To the reader: each result here is what a machine-learned model estimates the named functional would give, not a calculation or measurement. Some random noise has been added.

The short answer is that the estimated hybrid DFT (HSE06) neutral binding energy (referenced to the two isolated neutral defects, positive if pairing is favoured) for monolayer tungsten diselenide with an adsorbed ruthenium atom sitting right next to the Te_Se substitutional defect is 0.4 eV.
The neutral-state binding energy for a complex of one germanium atom in place of a host W atom and one aluminum atom adsorbed on the sheet at nearest-neighbour separation in monolayer tungsten diselenide, according to estimated hybrid DFT (HSE06), is 3.25 eV.
The binding energy (positive if they attract) (between neutral defects) obtained with estimated hybrid DFT (HSE06) for a complex of a Ti interstitial and a B interstitial in c-boron nitride is about 1.6 eV.
The estimated hybrid DFT (HSE06) E_bind (positive = bound) for neutral defects for the Cl_i–Li_i complex in boron nitride (BN) (F-43m, No. 216) is 3.37 eV.
Our estimated hybrid DFT (HSE06) estimate of the binding energy for neutral defects (energy released on pairing) for a vacancy of Ce next to Au on Ce's site in ceria (CeO2) (Fm-3m) is -0.1 eV.
This section concerns N on S's site next to interstitial Na in 2H-MoS2 (P63/mmc), whose binding energy (positive if they attract) (between neutral defects) in estimated hybrid DFT (HSE06) is about 1.91 eV.
Next is Nb replacing Si next to Fe replacing Si (Nb$_\text{Si}$–Fe$_\text{Si}$) in zircon-type HfSiO$_4$, where estimated hybrid DFT (HSE06) puts the E$_{bind}$ for neutral pair from neutral constituents (energy released on pairing) at 4.82 eV.
If estimated hybrid DFT (HSE06) is used for Te on As's site next to interstitial Ti in zinc-blende AlAs (F-43m), the resulting binding energy (positive if they attract) (between neutral defects) is about 0.2 eV.
The binding energy (positive if they attract) (between neutral defects) for the complex formed by a Ni interstitial defect and a Ta interstitial defect in rutile stannic oxide (P4_2/mnm), according to estimated hybrid DFT (HSE06), is 0.19 eV.
The binding energy (positive if they attract) (between neutral defects) for Sb on La's site next to interstitial Zn in hexagonal La2O3 (P-3m1), according to estimated hybrid DFT (HSE06), is about 1.89 eV.
